Estimated by a model fitted to DFT

Within estimated r²SCAN+rVV10, orthorhombic Mo2C(101) grown on monoclinic Pt6Si5(001) is found to have an ideal work of separation of 3.97 J m-2.
Within estimated r²SCAN+rVV10, cubic Ag(111) grown on orthorhombic P2O5(100) (remark: this method failed a lab check: work of separation) is found to have an ideal work of separation of 0.22 J m-2.
rhombohedral Mo3Te4(10-11) grown on hexagonal MoP(10-10) was studied in estimated r²SCAN+rVV10, where its ideal work of separation equals 0.82 J m-2.
Within estimated r²SCAN+rVV10, cubic Mo(100) grown on tetragonal InGaP2(112) [zincblende (110)] (remark: this method failed a lab check: work of separation) is found to have an ideal work of separation of 3.58 J m-2.
hexagonal NbSe2(0001) grown on tetragonal In(101) was studied in estimated r²SCAN+rVV10, where its ideal work of separation equals 0.93 J m-2.
orthorhombic Ni2Ge(101) grown on tetragonal In(101) was studied in estimated r²SCAN+rVV10, where its ideal work of separation equals 2.12 J m-2.
Within estimated r²SCAN+rVV10, cubic YPt3(100) grown on tetragonal InGaAs2(100) [zincblende (110)] (remark: this method failed a lab check: work of separation) is found to have an ideal work of separation of 2.64 J m-2.
Within estimated r²SCAN+rVV10, trigonal HfTe2(0001) grown on tetragonal Pt2Si(101) is found to have an ideal work of separation of 1.21 J m-2.